Estimates, from a fitted model

Columns: ML-estimated bandgap [electron-volts]; ML-estimated T_m [kelvin]; ML-estimated incompressibility [GPa]
Ba₂As₂O₅ 3.61 1297 45.6
Tl₃Bi₂Sb₃Se₉ 0.48 883 36.2
Ag₀.₃₁Fe₂.₆₉AsS₄ 1.07 1224 70
MgInGaTe₄ 1.70 1061 28.3
CeC6Cl9 3.16 523 11.5
tetragonal ZrS₀.₀₄O₁.₉₆ [No. 137] 5.23 2484 181
Cr₂Se₄Sn 0.66 1261 57
Cs2SnI0.29Cl5.71 3.92 785 10.4
PbSmNO2 2.00 1498 98
Rb₂ZnSi₃Te₈ 1.67 859 17.3
hexagonal Ti₀.₆₉W₀.₃₁S₀.₉Se₁.₁ [No. 187] 0.42 1379 46.6
Cu3TlSn2O6 1.85 1308 104
InP₀.₉₉Sb₀.₀₁ 1.33 1286 69
NiC₂S₁.₉₉Cl₀.₀₁N₂ 2.50 752 21.4
AlAs₀.₉Sb₀.₁ 1.93 1736 73
Ce₄MnFeBi₂S₁₁ 0.87 1499 63
HgGeInN₃ 1.38 1322 136
Zn₀.₉₅₁Li₀.₀₀₀₆Cu₀.₀₁₃₅S 3.57 1862 76
Ba₂GeSe₂S₂ 2.67 1435 32.2
Bi₂Se₂.₄S₀.₆ 0.39 983 42.5
Cu₂.₈₈Cr₀.₁₂NaSn₂O₆ 2.27 1421 120
Sr2InBiSe5 1.76 1235 43.2
MoS1.67Se0.33 1.85 1516 54
Cs₂Sb₈Se₃ 1.08 766 18.4
cubic NaAl₅S₈ [No. 227] 3.50 1355 66
V₃Ho(MnO₄)₃ 2.02 1468 104
In₀.₇₁Al₀.₂₉P 2.08 1385 75
EuP₁.₆As₀.₄BiO₈ 2.98 1432 102
LaBiGe₂O₇ 3.64 1447 100
Er4W6CO25 3.99 1474 96
Cd₂TaN₃ 1.94 1562 132
CsZr0.2W1.8O6 3.40 1334 71